crystal & symmetry & functional & total DOS at the Fermi energy [per eV per atom] \\
\hline
Mg$_{3}$SnTi$_{3}$ & P6$_{3}$/m, hexagonal & ML-DFT-r2SCAN & 0.539 \\